## C3Hf2O7 (C2)
ML-r2SCAN results
mh: 3.2 m₀

## Cs6Fe9O16 (R32)
ML-r²SCAN+U results
mh: 15 m₀

## Fe3NiSb2Se3O12 (P4/m)
ML-r²SCAN+U results
mh: 12 m₀

## CaZn6Ni2Sn6O21 (P-1)
ML-r2SCAN results
mh: 7 m₀

## Fr4MnAsH6 (P-1)
ML-r²SCAN+rVV10 results
mh: 5 m₀

## Na3LaAc2Te6 (C2/m)
ML-r²SCAN+rVV10 results
mh: 0.9 m₀

## GeI2 (C2/c)
ML-r²SCAN+rVV10 results
mh: 0.8 m₀

## C12H8N6 (P21/c)
ML-r²SCAN+rVV10 results
mh: 6 m₀

## Ba2CaSnSe4 (P2/m)
ML-r²SCAN+rVV10 results
mh: 0.8 m₀

## Ba3SiSe5 (I4/mcm)
ML-r²SCAN+rVV10 results
mh: 0.8 m₀

## LiGdSiSe4 (P21)
ML-r²SCAN+rVV10 results
mh: 0.9 m₀

## FeTi3TaO10 (Pmmm)
ML-r²SCAN+U results
mh: 1.8 m₀

## CoNi3Hg2O9 (C2/c)
ML-r²SCAN+U results
mh: 3 m₀

## CaPuF6 (R-3m)
ML-r²SCAN+U results
mh: 14 m₀

## CaZrF6 (Fm-3m)
ML-r²SCAN+U results
mh: 7 m₀

## LiInP2O7 (C2)
ML-r2SCAN results
mh: 4 m₀